Machine-learning estimates, not calculations

When the gallium–nitrogen complex (Ga_Al–N_O) in sapphire (Al2O3) is calculated with ML-estimated HSE06 (remark: shallow levels aren't counted), the transition level below conduction band (+4/+3) is 8 eV.